amorphous Ge28Si13S59 | ML-r2SCAN+D3 (remark: a learned potential made the glass) | ΔE_form: -0.38 eV/atom
Al0.57Si0.28Y0.15O1.64 glass | ML-r2SCAN (remark: a learned potential made the glass) | ΔE_form: -3.17 eV/atom
Si0.46Al0.33Y0.21O1.73 glass | ML-r2SCAN (remark: a learned potential made the glass) | ΔE_form: -3.17 eV/atom
Ge0.22Sb0.27Te0.51 glass | ML-r2SCAN+D3 (remark: a learned potential made the glass) | ΔE_form: 0.03 eV/atom
amorphous Si50Ta39Al11 oxynitride with 30% N | ML-r2SCAN (remark: a learned potential made the glass) | ΔE_form: -2.28 eV/atom
SiSrScOxNy glass (Si:Sr:Sc = 65:26:9, O:N = 61:39) | ML-r2SCAN (remark: a learned potential made the glass) | ΔE_form: -2.35 eV/atom
Ge0.63Sr0.19Al0.18O1.72 glass | ML-r2SCAN (remark: a learned potential made the glass) | ΔE_form: -2.49 eV/atom
SiAlLaOxNy glass (Si:Al:La = 51:28:21, O:N = 64:36) | ML-r2SCAN (remark: a learned potential made the glass) | ΔE_form: -2.44 eV/atom
TiSiScMgOxNy glass (Ti:Si:Sc:Mg = 36:35:19:10, O:N = 64:36) | ML-r2SCAN (remark: a learned potential made the glass) | ΔE_form: -2.37 eV/atom
La0.74Si0.26O1.63 glass | ML-r2SCAN (remark: a learned potential made the glass) | ΔE_form: -3.47 eV/atom
Si0.54Al0.37Y0.09O1.77 glass | ML-r2SCAN (remark: a learned potential made the glass) | ΔE_form: -3.06 eV/atom
Ge0.31Te0.3Se0.39 glass | ML-r2SCAN+D3 (remark: a learned potential made the glass) | ΔE_form: -0.07 eV/atom
Ta0.44Sc0.39La0.17O1.94 glass | ML-r2SCAN (remark: a learned potential made the glass) | ΔE_form: -3.26 eV/atom
amorphous Si23Ge5Te46Se26 | ML-r2SCAN+D3 (remark: a learned potential made the glass) | ΔE_form: -0.11 eV/atom
Al0.82Si0.15La0.03O1.575 glass | ML-r2SCAN (remark: a learned potential made the glass) | ΔE_form: -3.12 eV/atom
Ga0.22As0.16Te0.62 glass | ML-r2SCAN+D3 (remark: a learned potential made the glass) | ΔE_form: -0.09 eV/atom
SiScOxNy glass (Si:Sc = 55:45, O:N = 90:10) | ML-r2SCAN (remark: a learned potential made the glass) | ΔE_form: -3.04 eV/atom
amorphous Si69Al23La8 oxide | ML-r2SCAN (remark: a learned potential made the glass) | ΔE_form: -3.02 eV/atom
Ti0.5Al0.4Ga0.1O1.75 glass | ML-r2SCAN (remark: a learned potential made the glass) | ΔE_form: -2.93 eV/atom
Ge0.32Si0.18Te0.15Se0.35 glass | ML-r2SCAN+D3 (remark: a learned potential made the glass) | ΔE_form: -0.09 eV/atom
amorphous Si55Sr35Y10 oxide | ML-r2SCAN (remark: a learned potential made the glass) | ΔE_form: -3.19 eV/atom
LaGaOxNy glass (La:Ga = 61:39, O:N = 88:12) | ML-r2SCAN (remark: a learned potential made the glass) | ΔE_form: -2.78 eV/atom
Si0.35Te0.15Se0.5 glass | ML-r2SCAN+D3 (remark: a learned potential made the glass) | ΔE_form: -0.28 eV/atom
amorphous As66La34 oxide | ML-r2SCAN (remark: a learned potential made the glass) | ΔE_form: -2.46 eV/atom
LaSiAlOxNy glass (La:Si:Al = 49:30:21, O:N = 80:20) | ML-r2SCAN (remark: a learned potential made the glass) | ΔE_form: -2.97 eV/atom
amorphous As41Al27Sc26Ti6 oxide | ML-r2SCAN (remark: a learned potential made the glass) | ΔE_form: -2.75 eV/atom
Al0.83La0.1Si0.07O1.535 glass | ML-r2SCAN (remark: a learned potential made the glass) | ΔE_form: -3.19 eV/atom
Ga0.29As0.04Te0.59Se0.08 glass | ML-r2SCAN+D3 (remark: a learned potential made the glass) | ΔE_form: -0.19 eV/atom
amorphous Sb29Ga13Se58 | ML-r2SCAN+D3 (remark: a learned potential made the glass) | ΔE_form: -0.32 eV/atom
Y0.46Si0.3Al0.24O1.65 glass | ML-r2SCAN (remark: a learned potential made the glass) | ΔE_form: -3.39 eV/atom
MgSiYOxNy glass (Mg:Si:Y = 39:36:25, O:N = 93:7) | ML-r2SCAN (remark: a learned potential made the glass) | ΔE_form: -3.03 eV/atom
Ge0.13As0.15Sb0.07Te0.65 glass | ML-r2SCAN+D3 (remark: a learned potential made the glass) | ΔE_form: 0.08 eV/atom